ML-DFT (r2SCAN) gives C₁₀H₁₀O₂S₂ (#15) a valence-band hole effective mass of 5.0 m₀.
ML-r²SCAN and r²SCAN+rVV10 predicts that Be₃TeS₂ (#36) has a static relative permittivity of 7.7.
ML-r²SCAN+rVV10 gives the (101̄0) facet of K₂HfO₃ (#193) a surface formation energy of 0.74 J m⁻².
ML-r²SCAN+rVV10 with HSE06 band edges gives rock-salt TbAs(100)/hexagonal GaS(0001) (remark: this method failed a lab check; 4f levels left out) an n-type Schottky barrier of 0.25 eV.